In7TcBr12 (space group P21/c) by ML-r2SCAN+rVV10 → m*_h,∥c 1.9 mₑ
HgTeF6 (space group P-31c) by ML-r²SCAN → m*_h,∥c 1.0 mₑ